A fitted model's guesses for real and hypothetical materials (not simulated directly)

Calculations on Sc6Co2As (Immm) with ML-r²SCAN yield a bulk modulus of 80 GPa.
Calculations on Hf3Ti (P-6m2) with ML-r²SCAN yield a bulk modulus of 110 GPa.
With ML-r2SCAN+rVV10, we obtain for Ca3Te2Se (P-3m1) a bulk modulus of 45.2 GPa.
Calculations on FeGaGeO6 (C2/c) with ML-r2SCAN+U yield a bulk modulus of 202 GPa.
With ML-r2SCAN+rVV10, we obtain for LiAl3Sb2Te2 (P-4m2) a bulk modulus of 43.2 GPa.
Calculations on NaMnAlO3 (R3m) with ML-r2SCAN+U yield a bulk modulus of 132 GPa.
Calculations on In3IrCu2Al3 (P-62m) with ML-r²SCAN yield a bulk modulus of 108 GPa.
Calculations on Ba3Ta2Nb12V6O29 (Pmmm) with ML-r2SCAN+U yield a bulk modulus of 201 GPa.